Output of a DFT surrogate for real and hypothetical materials:

Formula, Space group, Functional, Result
triclinic C4H6Na2F6O7S2, P-1, ML-r2SCAN+rVV10, effective hole mass 20.4 m0
LiTiBO4, C2/c, ML-r2SCAN meta-GGA, effective hole mass 2.72 m0
Gd8Fe7O24, P-62c, "ML-r2SCAN+rVV10, averaged at 300 K", average effective mass of holes 5.9 m0
monoclinic Mg2Cd3TeS4, Cm, ML-r2SCAN+rVV10, effective hole mass 0.71 m0
monoclinic gold(III) sulfide, C2/c, ML-r2SCAN+rVV10, effective hole mass 0.91 m0
monoclinic MgBe2Se3, Cc, "ML-HSE06 with spin-orbit coupling where it matters, averaged at 300 K, over all directions", ⟨mh*⟩ (HSE06) 0.71 m0
orthorhombic Tm3B5O12, Pmna, ML-r2SCAN meta-GGA, effective hole mass 7.1 m0
monoclinic La2Ga3Rh3O12, P2_1, "ML-r2SCAN, averaged at 300 K, over all directions", average effective mass of holes 7.0 m0